Properties predicted by machine learning for materials that may not exist (not simulated directly)

Q: What does ML-r2SCAN give for hexagonal Sr2V4PN2 (#187) (remark: without LO-TO splitting)?
A: The highest-frequency Γ mode without LO–TO splitting is 652 cm-1.

Q: What does ML-r2SCAN give for tetragonal intermetallic Th2La2Ga (#127)?
A: The K0 is 45.8 GPa.

Task: estimate the ML-r2SCAN result for the (131) surface of Fe3Ge (Cmcm).
Answer: surface energy σ 1.66 J/m^2

Task: estimate the ML-r²SCAN+rVV10 result for NaF(100) [Fm-3m]/Y2MoO6(100) [C2/c], coincidence cell 2 (remark: this method failed a lab check).
Answer: W_sep 0.62 J/m^2

Q: What does ML-r²SCAN with HSE06 band edges give for interstitial O in ZrPbO4 (I41/a) (in the growth that favours it most) (remark: further charges may be stable)?
A: The defect formation energy E^f for a mid-gap Fermi level is 2.54 eV.

Q: What does ML-r²SCAN+rVV10 give for orthorhombic La3Y2As5S5 (#47)?
A: The estimated electronic band gap is 0.00 eV.

Q: What does ML-HSE06 + SOC give for the interface of Al0.4375In0.5625P with ZnTe0.1875Se0.8125 on AlP0.6875Sb0.3125(001) (remark: this method failed a lab check)?
A: The ΔEv (In0.5625Al0.4375P relative to ZnSe0.8125Te0.1875) is -0.12 eV.

Q: What does ML-r2SCAN give for AgIn9Ga2 (P4/mmm)?
A: The ħω_p is 8.18 eV.

Q: What does an ML model of the study of a defect (r²SCAN, against HSE06's band edges) give for Zn on Ga's site in Ca5Ga6O14 (Cmc21) (remark: further charges may be stable)?
A: The formation energy of the defect with the Fermi level at mid-gap, under growth conditions that favour it is 0.92 eV.

Task: estimate the ML-r2SCAN result for orthorhombic gadolinium plutonium oxide (GdPuO3) (#62).
Answer: electron band mass 6.5 m_0

Task: estimate the ML-r²SCAN+rVV10 result for amorphous Sb28Se52Ge20 (remark: a learned potential made the glass).
Answer: E-modulus 21.5 GPa

Q: What does ML-r²SCAN+rVV10 with HSE06 band edges give for the ScAl3C3(10-14) [P6_3/mmc]/Si(100) [Fd-3m] interface, coincidence cell 2?
A: The ΔEv (ScAl3C3 relative to Si) is 0.11 eV.

Task: estimate the ML-r²SCAN+rVV10 result for 1L BiOBr/In(101).
Answer: work per unit area to rigidly separate the interface 0.31 J/m^2

Task: estimate the ML-HSE06 result for V4Ir5Ga5 (I-4).
Answer: estimated electronic band gap 0.70 eV

Task: estimate the ML-r²SCAN with HSE06 band edges result for Hf5Si3 on Si(111), with segregated Li (remark: this method failed a lab check).
Answer: n-SBH 0.39 eV

Task: estimate the ML-r²SCAN+rVV10 result for trigonal PbGeSe3 (#162).
Answer: elastic shear modulus 12.2 GPa